Wherever a method is named below, the value is a machine-learned estimate of what it would give, not a calculation or measurement. Some random noise has been added.

In the case of N occupying one Si site at the Si(100) face beneath a layer of Sc$_{2}$Pt (relaxed from COD 2106085) (remark: an idealized interface), the segregation energy (minimum dopant energy over interface sites minus its energy within the semiconductor) from surrogate r²SCAN is -3.2 eV.
With the surrogate r²SCAN functional, the interfacial dopant segregation energy for V on SiGe(100) with B on the Si sublattice at the interface (remark: an idealized interface) works out to about -1.0 eV.
Surrogate r2SCAN+rVV10 puts the relaxed work of separation (cost per unit area of detaching the film, with the impurity on the more favourable face) for Ti-terminated Ti$_{5}$Si$_{3}$(0001) (Mn5Si3 structure) covered first with F impurities at 2.8e14 cm⁻² and then with Nb(110) (remark: this method has passed no lab check, and failed one on pairs that react) at about 2.6 J m-2.
The binding energy (positive if they attract) (between neutral defects) that surrogate HSE06 assigns to phosphorus at the yttrium position complexed with the gold interstitial in cubic Y2O3 is 5.3 eV.
The surrogate HSE06 binding energy (positive if they attract) (between neutral defects) for the Al-Sr pair (Alᵢ–Sr(Zn)) in cubic ZnTe (zinc telluride) (#216) is 0.8 eV.
Method: surrogate r2SCAN+rVV10; property: relaxed separation work (lower of the values for leaving the impurity on the film or on the substrate); structure: Tl(0001) on NbB(111) (CrB structure) with N at an areal density of 3.6 nm^-2 trapped beneath the film (remark: this method has passed no lab check, and failed one on pairs that react); value: 1.15 J m-2.
The table lists the surrogate r2SCAN+rVV10 relaxed interfacial work of separation for Au(001) on HfSiO$_{4}$(100) (zircon structure) with a sheet density of 2.6e14 Cr atoms per cm² between them (remark: this method failed a lab check: a work of adhesion's change between two substrates) as 1.37 J m-2.
For the best-site segregation energy for Ga substituting for Ge where Ir meets Ge(100) (remark: an idealized interface), the surrogate r²SCAN value is -0.4 eV.
With surrogate HSE06, the E_bind (neutral defects, > 0 is attractive) for Se replacing O neighboring Na replacing Ga in beta-Ga2O3 is 0.2 eV.
Within surrogate r2SCAN+rVV10, the interfacial work of separation (both surfaces relaxed, impurity retained by the one that binds it more strongly) for a layer of Al(111) on a substrate of B-terminated VB$_{2}$(0001) (aluminium diboride structure) with 9.7 atoms/nm² of F sandwiched between them (remark: this method has passed no lab check, and failed one on pairs that react) comes to 2.2 J m-2.
Entry for Zn at an interstitial site at the interface between Be and Ge(110) (remark: an idealized interface): surrogate r²SCAN minimum segregation energy (interface minus semiconductor interior, at the most favourable site) = about -1.77 eV.
The surrogate HSE06 value of the binding energy (neutral pair from neutral constituents, positive if bound) for Cu on B's site next to F on As's site in zinc-blende BAs is 2.8 eV.
For a defect pair of an interstitial Cr atom and substitutional Au in α-germanium, the complex binding energy (energy cost of separating the pair) for neutral pair from neutral constituents at the surrogate HSE06 level of theory is 1.6 eV.
The interfacial work of separation (both surfaces relaxed, impurity retained by the one that binds it more strongly) for the interface between Re(0001) and TiO$_{2}$(101) (rutile structure) containing 11.0 atoms/nm² of O (remark: this method failed a lab check: a work of adhesion's change between two substrates), according to surrogate r2SCAN+rVV10, is 0.47 J m-2.
